Machine-learning estimates, not calculations

Task: estimate the ML-predicted HSE06 result for Ba on Hf's site next to Si on O's site in baddeleyite-type HfO2.
Answer: complex binding energy for total charge +2 3.74 eV

Task: estimate the ML-predicted HSE06 result for the Zr-on-Ga substitution and Sc substituting for Ga side by side in zinc-blende GaAs.
Answer: equilibrium binding energy at the conduction band's bottom 0.03 eV